These calculated values have been blurred a little, so none is exact

crystal  space group  system  functional  remark  result
monoclinic HfO2  P21/c  Ca on Hf's site next to N on O's site  approximate hybrid DFT (HSE06)  -  binding energy of the complex ((Ca_Hf-N_O)′′ from Ca_Hf′′ + N_O×, positive means attraction) 0.5 eV
4H-SiC  P63mc  B on Si's site next to interstitial C  approximate hybrid DFT (HSE06)  -  binding energy of the complex ((B_Si-C_i)′ from B_Si′ + C_i×, positive means attraction) 2.02 eV
c-Si  -  (Pt_Si + S_Si) complex  approximate hybrid DFT (HSE06)  -  binding energy of the complex (Fermi level at the valence band maximum, positive means attraction) 0.87 eV
α-Al2O3  R-3c  C on O's site next to interstitial Cu  approximate hybrid DFT (HSE06)  a level of C_O–Cu_i may be missing  binding energy of the complex ((C_O-Cu_i)′ from C_O′′ + Cu_i•, positive means attraction) 1.94 eV